Surrogate-model predictions

Crystal & Functional & Remark & Work of separation [J/m²] \\
\hline
P6/mmm SrPd5(0001) on Fm-3m ScSe(100) & estimated r2SCAN+rVV10 & - & 2.67 \\
strontium selenide (100)/silicon disulfide (010) interface & estimated r2SCAN+rVV10 & - & 0.2 \\
hafnium dodecaboride (111)/aluminum(111) interface & estimated r2SCAN+rVV10 & - & 3.26 \\
Ti$_{3}$AlC(110)/lanthanum yttrium oxide (001) interface & estimated r2SCAN+rVV10 & this method failed a lab check: work of separation & 2.36 \\